Surrogate-model predictions

estimated r2SCAN+rVV10 gives a film of Pb(100) [Fm3̄m] on InN(101̄0) [P6₃mc] (remark: this method failed a lab check: work of separation) a W_sep of 1.2 J m-2.
estimated r2SCAN+rVV10 gives a film of MgB₂(101̄0) [P6/mmm] on MnS(100) [Fm3̄m] (remark: this method failed a lab check: work of separation) a W_sep of 1.52 J m-2.
estimated r2SCAN+rVV10 gives Ce(111)/SrMoO₄(001) (scheelite type) (remark: this method failed a lab check: a work of adhesion's change between two substrates) a W_sep of 1.53 J m-2.
estimated r2SCAN+rVV10 gives a film of NdGa₂(101̄1) [P6/mmm] on Ir₄Si₅(101̄) [P2₁/m] a W_sep of 2.6 J m-2.
estimated r2SCAN+rVV10 gives a film of V₃S(110) [I4̄2m] on YB₆(110) [Pm3̄m] a W_sep of 2.77 J m-2.
estimated r2SCAN+rVV10 predicts that Im-3m Na(100) on I4/mmm K2HgO2(001) (remark: this method failed a lab check: work of separation) has a W_sep of 0.44 J m-2.
estimated r2SCAN+rVV10 predicts that a film of CuInSe₂(101) [I4̄2d] on Ba₂ZnBi₂(011) [Ibam] has a W_sep of 1.02 J m-2.
estimated r2SCAN+rVV10 predicts that Fm-3m MgO(100) on Fm-3m K2PtCl6(100) has a W_sep of 0.24 J m-2.
estimated r2SCAN+rVV10 gives Pm-3m LaSn3(110) on P42/m PdS(110) (remark: this method failed a lab check: work of separation) a W_sep of 2.13 J m-2.
estimated r2SCAN+rVV10 predicts that a film of AuSn(0001) [P6₃/mmc] on RbHoO₂(101̄4) [R3̄m] (remark: this method failed a lab check: work of separation) has a W_sep of 0.8 J m-2.
estimated r2SCAN+rVV10 gives I4/mmm NbPd3(001) on P63/mmc PtSn(10-10) a W_sep of 2.74 J m-2.
estimated r2SCAN+rVV10 gives R-3m Bi(01-12) on I41md NbAs(101) a W_sep of 1.63 J m-2.
estimated r2SCAN+rVV10 predicts that a film of TiRu(100) [Pm3̄m] on TiW(110) [Fd3̄m] [bcc (110)] has a W_sep of 5.13 J m-2.
estimated r2SCAN+rVV10 predicts that a film of LaSn₃(100) [Pm3̄m] on ScPd₃(100) [Pm3̄m] has a W_sep of 3.05 J m-2.
estimated r2SCAN+rVV10 predicts that Pnma AlO2H(100) on R-3c TeO3(11-20) has a W_sep of 1.98 J m-2.
estimated r2SCAN+rVV10 gives a film of Li(110) [Im3̄m] on Ta₅Si₃(110) [I4/mcm] a W_sep of 2.31 J m-2.
estimated r2SCAN+rVV10 gives Co(0001)/Zr-terminated SrZrO₃(010) (orthorhombic perovskite type) (remark: this method failed a lab check: a work of adhesion's change between two substrates) a W_sep of 1.55 J m-2.
estimated r2SCAN+rVV10 predicts that a film of CoGa(110) [Pm3̄m] on Ba₃MgNb₂O₉(101̄2) [P3̄m1] (remark: this method failed a lab check: work of separation) has a W_sep of 1.15 J m-2.
estimated r2SCAN+rVV10 predicts that a film of MoSi₂(110) [I4/mmm] on CaO₂H₂(0001) [P3̄m1] (remark: this method failed a lab check: work of separation) has a W_sep of 0.51 J m-2.
estimated r2SCAN+rVV10 predicts that a film of TiGe₂(001) [Fddd] on TaO₂(101) [P4₂/mnm] has a W_sep of 2.2 J m-2.
estimated r2SCAN+rVV10 gives a film of Ir(111) [Fm3̄m] on SnSe(100) [Pnma] (remark: this method failed a lab check: work of separation) a W_sep of 1.75 J m-2.
estimated r2SCAN+rVV10 gives a film of Ba₂ZnSb₂(010) [Ibam] on BaS₃(001) [P4̄2₁m] a W_sep of 0.54 J m-2.
estimated r2SCAN+rVV10 predicts that a film of FePt(001) [P4/mmm] on MgTe₂(100) [Pa3̄] (remark: this method failed a lab check: work of separation) has a W_sep of 2.16 J m-2.
estimated r2SCAN+rVV10 gives a film of Ru₂Si(100) [Pnma] on Ge₄As₂Te₇(0001) [R3̄m] (remark: this method failed a lab check: work of separation) a W_sep of 2.61 J m-2.
estimated r2SCAN+rVV10 predicts that a film of VB(010) [Cmcm] on SrSn(001) [Cmcm] has a W_sep of 2.07 J m-2.
estimated r2SCAN+rVV10 gives a film of YNi₂(100) [Fd3̄m] on LaNi₂(110) [Fd3̄m] a W_sep of 2.9 J m-2.
estimated r2SCAN+rVV10 gives a film of MoB(001) [I4₁/amd] on AlO₂H(100) [Pnma] (remark: this method failed a lab check: work of separation) a W_sep of 0.39 J m-2.
estimated r2SCAN+rVV10 gives a film of Cr(110) [Im3̄m] on Lu₂Ti₂O₇(110) [Fd3̄m] (remark: this method failed a lab check: work of separation) a W_sep of 1.54 J m-2.
estimated r2SCAN+rVV10 gives a film of LaOBr(001) [P4/nmm] on CdSnAs₂(100) [I4̄2d] a W_sep of 0.34 J m-2.
estimated r2SCAN+rVV10 gives a film of CrSb(0001) [P6₃/mmc] on NbSe₃(001) [P2₁/m] a W_sep of 1.29 J m-2.
estimated r2SCAN+rVV10 gives a film of BaZrO₃(100) [Pm3̄m] on CdS(100) [F4̄3m] a W_sep of 1.11 J m-2.
estimated r2SCAN+rVV10 predicts that a film of LaCuO₃(112̄0) [R3̄c] on Sr₃V₂O₈(011̄2) [R3̄m] (remark: this method failed a lab check: work of separation) has a W_sep of 1.32 J m-2.